Estimates, from a fitted model

Columns: ML-estimated Poisson's ratio; ML-estimated formation enthalpy [eV per atom]; ML-estimated mean atomic volume [Å³]; ML-estimated coefficient of linear thermal expansion [10⁻⁶/K]; ML-estimated melting point T_m [K]
YHo2NbO7, 0.27, -3.67, 13.10, 9.2, 2317
Ta2Ge2O, 0.30, -0.95, 15.97, 8.3, 1794
LiSb2 (P2_1/c, #14), 0.27, -0.30, 25.6, 18.2, 766
K2InAg3Te4, 0.34, -0.56, 30.7, 24.3, 973